Machine-learning estimates for possibly hypothetical materials (not calculations):

[ML-r2SCAN+rVV10] a-Ti-Zr-O (cation ratio Ti:Zr = 67:33) (remark: a learned potential made the glass): material density = 4.50 g/cm^3
[ML-r²SCAN] Ca10Cu6Ag12Ge9Au18 (space group P-3m1, no. 164): bulk elastic modulus = 86 GPa
[ML-r²SCAN] Ti2CaSi3(112) surface (space group Pmmn, no. 59): specific surface energy = 1.29 J m-2
[ML-r²SCAN] Rh9ZnGa2 (space group I4/m, no. 87): formation energy per atom = -0.26 eV/atom
[ML-r2SCAN+rVV10] Ca3In2P4 (space group C2/c), (10-1) surface: IP = 4.27 eV
[ML-r2SCAN+U+rVV10] MnSn2Cl6 (space group C2/m, no. 12): estimated Eg = 3.15 eV
[ML-HSE06] Mg2BrCl3 (space group R-3m), S on Cl's site (remark: further charges may be stable): (+/0) defect level above the top of the valence band = 1.31 eV
[ML-r²SCAN] Al3NbO6 (space group I4/mcm, no. 140): ε∞ (r2SCAN) = 4.29
[an ML model of a learned potential] a-Ge-Se-Ga-S (31 at.% Se, 20 at.% Ga and 15 at.% S, balance Ge): mass density ρm = 4.44 g/cm^3
[ML-r²SCAN] Fe2Sb (space group I4/mmm), (110) surface: specific surface energy = 0.77 J m-2
[ML-HSE06+SOC] In0.5625Al0.1875Ga0.25As/In0.125Al0.5625Ga0.3125As0.375Sb0.625 heterostructure, pseudomorphic on InP(001) (remark: this method failed a lab check): Ec(second layer) - Ec(first layer) = 0.87 eV
[ML-r²SCAN] Rb2TiF8(11-3) surface (space group C2/m, no. 12): IP = 8.70 eV